Surrogate-model predictions

{"compound": "NaNO3(0001) (R-3c)/Na3P(0001) (P63/mmc)", "method": "ML-estimated r²SCAN+rVV10", "ideal work of separation [J/m²]": 0.54}
{"compound": "FeRh(110) (Pm-3m)/As2O5(100) (P212121)", "method": "ML-estimated r²SCAN+rVV10", "remark": "this method failed a lab check: work of separation", "ideal work of separation [J/m²]": 2.8}
{"compound": "Cu(111) (Fm-3m)/CaCN2(01-12) (R-3m)", "method": "ML-estimated r²SCAN+rVV10", "remark": "this method failed a lab check: work of separation", "ideal work of separation [J/m²]": 0.78}
{"compound": "NbAu2(11-20) (P6/mmm)/ScTe(10-10) (P63/mmc)", "method": "ML-estimated r²SCAN+rVV10", "ideal work of separation [J/m²]": 1.36}
{"compound": "LaZn5(0001) (P6/mmm)/Na(110) (Im-3m)", "method": "ML-estimated r²SCAN+rVV10", "ideal work of separation [J/m²]": 1.24}
{"compound": "Ag3Sn(100) (Pmmn)/Ta5B6(010) (Cmmm)", "method": "ML-estimated r²SCAN+rVV10", "ideal work of separation [J/m²]": 2.64}
{"compound": "Sb2Te3(0001) (R-3m)/B(10-11) (R-3m)", "method": "ML-estimated r²SCAN+rVV10", "ideal work of separation [J/m²]": 1.63}
{"compound": "HfRu(111) (Pm-3m)/MgB2(10-11) (P6/mmm)", "method": "ML-estimated r²SCAN+rVV10", "ideal work of separation [J/m²]": 3.66}
{"compound": "Cu2ZnSiS4(010) (Pmn21)/KYS2(10-14) (R-3m)", "method": "ML-estimated r²SCAN+rVV10", "ideal work of separation [J/m²]": 0.45}
{"compound": "Al3Sc(111) on top of α-cristobalite-type SiO2(101)", "method": "ML-estimated r²SCAN+rVV10", "remark": "this method failed a lab check: a work of adhesion's change between two substrates", "ideal work of separation [J/m²]": 0.29}
{"compound": "NbO(100) (Pm-3m)/ThRh3(111) (Pm-3m)", "method": "ML-estimated r²SCAN+rVV10", "ideal work of separation [J/m²]": 3.91}
{"compound": "PrPt2(110) (Fd-3m)/ZrGe(110) (Pnma)", "method": "ML-estimated r²SCAN+rVV10", "ideal work of separation [J/m²]": 3.27}
{"compound": "Ta5N6(0001) (P63/mcm)/Ta2AlC(0001) (P63/mmc)", "method": "ML-estimated r²SCAN+rVV10", "ideal work of separation [J/m²]": 2.95}
{"compound": "V(110) (Im-3m)/LiCl(100) (Fm-3m)", "method": "ML-estimated r²SCAN+rVV10", "remark": "this method failed a lab check: work of separation", "ideal work of separation [J/m²]": 0.54}
{"compound": "ZnIn2Se4(100) (I-4)/CuScO2(11-20) (P63/mmc)", "method": "ML-estimated r²SCAN+rVV10", "ideal work of separation [J/m²]": 0.6}
{"compound": "C(0001) (P63/mmc)/LaSn3(111) (Pm-3m)", "method": "ML-estimated r²SCAN+rVV10", "ideal work of separation [J/m²]": 0.37}
{"compound": "P6/mmm LaGa2(10-11) on Pm-3m SrTiO3(100)", "method": "ML-estimated r²SCAN+rVV10", "remark": "this method failed a lab check: work of separation", "ideal work of separation [J/m²]": 1.52}
{"compound": "LaNi2(111) (Fd-3m)/TiGa3(001) (I4/mmm)", "method": "ML-estimated r²SCAN+rVV10", "ideal work of separation [J/m²]": 2.36}
{"compound": "P-3m1 Ba5Nb4O15(0001) on R-3 CaSnO3(0001)", "method": "ML-estimated r²SCAN+rVV10", "ideal work of separation [J/m²]": 1.9}
{"compound": "Zr3Al3C5(0001) (P63/mmc)/Ti5Se4(110) (I4/m)", "method": "ML-estimated r²SCAN+rVV10", "ideal work of separation [J/m²]": 1.19}
{"compound": "Fe(110) on top of B2O3(01−11)", "method": "ML-estimated r²SCAN+rVV10", "remark": "this method failed a lab check: a work of adhesion's change between two substrates", "ideal work of separation [J/m²]": 0.79}
{"compound": "CuInO2(01-12) (R-3m)/BaZnOS(110) (Cmcm)", "method": "ML-estimated r²SCAN+rVV10", "ideal work of separation [J/m²]": 1.49}
{"compound": "Pm-3m TmAu(100) on F-43m GaN(110)", "method": "ML-estimated r²SCAN+rVV10", "remark": "this method failed a lab check: work of separation", "ideal work of separation [J/m²]": 2.79}
{"compound": "CoAl(110) on top of CdF2(110)", "method": "ML-estimated r²SCAN+rVV10", "remark": "this method failed a lab check: a work of adhesion's change between two substrates", "ideal work of separation [J/m²]": 1.31}
{"compound": "Bi2OS2(001) (P4/nmm)/CaSnO3(010) (Pnma)", "method": "ML-estimated r²SCAN+rVV10", "ideal work of separation [J/m²]": 1.28}
{"compound": "TiN(001) on top of B-terminated HfB2(0001)", "method": "ML-estimated r²SCAN+rVV10", "remark": "this method has passed no lab check, and failed one on pairs that react", "ideal work of separation [J/m²]": 2.48}
{"compound": "Nb3Si2(100) (P4/mbm)/Ag3PS4(100) (Pmn21)", "method": "ML-estimated r²SCAN+rVV10", "remark": "this method failed a lab check: work of separation", "ideal work of separation [J/m²]": 2.59}
{"compound": "SrY2O4(100) (Pnma)/CdS(10-10) (P63mc)", "method": "ML-estimated r²SCAN+rVV10", "ideal work of separation [J/m²]": 0.65}
{"compound": "CoSi(110) (P213)/Cs2SnCl6(100) (Fm-3m)", "method": "ML-estimated r²SCAN+rVV10", "remark": "this method failed a lab check: work of separation", "ideal work of separation [J/m²]": 0.23}
{"compound": "P6/mmm YGa2(10-11) on Pnma CaTiO3(010)", "method": "ML-estimated r²SCAN+rVV10", "remark": "this method failed a lab check: work of separation", "ideal work of separation [J/m²]": 1.44}
{"compound": "MgB2(10-11) (P6/mmm)/BaMg2As2(0001) (P-3m1)", "method": "ML-estimated r²SCAN+rVV10", "remark": "this method failed a lab check: work of separation", "ideal work of separation [J/m²]": 0.99}
{"compound": "Fd-3m Ti2C(100) on Fm-3m TaC(100)", "method": "ML-estimated r²SCAN+rVV10", "ideal work of separation [J/m²]": 4.6}